Values estimated by a neural network:

Calculations on Nd3La12Na3Sb10S8 (R-3m) with ML-r²SCAN+rVV10 yield a product of electrical resistivity ρ and carrier mean free path λ of 66 ×10⁻¹⁶ Ω m².
With ML-DFT (r2SCAN), we obtain for In2Pd5Hf (I4/mmm) a product of electrical resistivity ρ and carrier mean free path λ of 22.2 ×10⁻¹⁶ Ω m².
With ML-DFT (r2SCAN), we obtain for ScFeRh4Al2 (P4/mmm) a product of electrical resistivity ρ and carrier mean free path λ of 38.6 ×10⁻¹⁶ Ω m².
With ML-DFT (r2SCAN), we obtain for In2Ag3Y (P-3m1) a product of electrical resistivity ρ and carrier mean free path λ of 15.2 ×10⁻¹⁶ Ω m².
Calculations on GaHf4AsN2 (P-6m2) with ML-DFT (r2SCAN) yield a product of electrical resistivity ρ and carrier mean free path λ of 21.2 ×10⁻¹⁶ Ω m².
Calculations on AgNi6Nb (P4/mmm) with ML-DFT (r2SCAN) yield a product of electrical resistivity ρ and carrier mean free path λ of 14.9 ×10⁻¹⁶ Ω m².
With ML-DFT (r2SCAN), we obtain for Hf6CN (P-31c) a product of electrical resistivity ρ and carrier mean free path λ of 27.0 ×10⁻¹⁶ Ω m².
Calculations on Cu2AgTi3 (P4mm) with ML-DFT (r2SCAN) yield a product of electrical resistivity ρ and carrier mean free path λ of 17.8 ×10⁻¹⁶ Ω m².
With ML-DFT (r2SCAN), we obtain for Ru3Ir10Ga2ThCa12 (Immm) a product of electrical resistivity ρ and carrier mean free path λ of 25.1 ×10⁻¹⁶ Ω m².
With ML-DFT (r2SCAN), we obtain for Rh3In2 (I4/mmm) a product of electrical resistivity ρ and carrier mean free path λ of 12.8 ×10⁻¹⁶ Ω m².
Calculations on Ga2Ag13 (P-1) with ML-DFT (r2SCAN) yield a product of electrical resistivity ρ and carrier mean free path λ of 12.5 ×10⁻¹⁶ Ω m².
Calculations on Pt2Rh6Pd (Amm2) with ML-DFT (r2SCAN) yield a product of electrical resistivity ρ and carrier mean free path λ of 5.46 ×10⁻¹⁶ Ω m².
With ML-DFT (r2SCAN), we obtain for CeFeV2O8 (I-4m2) a product of electrical resistivity ρ and carrier mean free path λ of 136 ×10⁻¹⁶ Ω m².
Calculations on Hf3Ti3C2N3 (P63mc) with ML-r²SCAN+rVV10 yield a product of electrical resistivity ρ and carrier mean free path λ of 19.5 ×10⁻¹⁶ Ω m².
Calculations on Ir14Ag2Ti4N35 (P4/mmm) with ML-DFT (r2SCAN) yield a product of electrical resistivity ρ and carrier mean free path λ of 29.9 ×10⁻¹⁶ Ω m².
Calculations on BiNb6Ta (Pm-3) with ML-DFT (r2SCAN) yield a product of electrical resistivity ρ and carrier mean free path λ of 29.4 ×10⁻¹⁶ Ω m².
With ML-DFT (r2SCAN), we obtain for Zn4Be12Mg24YLa3 (Amm2) a product of electrical resistivity ρ and carrier mean free path λ of 28.9 ×10⁻¹⁶ Ω m².
With ML-DFT (r2SCAN), we obtain for BiZr7 (Fm-3m) a product of electrical resistivity ρ and carrier mean free path λ of 11.5 ×10⁻¹⁶ Ω m².
Calculations on ZnSi3 (R-3m) with ML-DFT (r2SCAN) yield a product of electrical resistivity ρ and carrier mean free path λ of 40.3 ×10⁻¹⁶ Ω m².
With ML-r²SCAN+rVV10, we obtain for AlFeO2 (P2_1/c) a product of electrical resistivity ρ and carrier mean free path λ of 121 ×10⁻¹⁶ Ω m².
Calculations on Rh3Fe4V3Nb6 (R32) with ML-DFT (r2SCAN) yield a product of electrical resistivity ρ and carrier mean free path λ of 20.2 ×10⁻¹⁶ Ω m².
Calculations on Ag6ZnLa6N2 (C2/m) with ML-DFT (r2SCAN) yield a product of electrical resistivity ρ and carrier mean free path λ of 26.2 ×10⁻¹⁶ Ω m².
With ML-r²SCAN+U, we obtain for Re2TiBa4O12 (R-3m) a product of electrical resistivity ρ and carrier mean free path λ of 72 ×10⁻¹⁶ Ω m².
With ML-DFT (r2SCAN), we obtain for ZnAu3Y (Cm) a product of electrical resistivity ρ and carrier mean free path λ of 15.6 ×10⁻¹⁶ Ω m².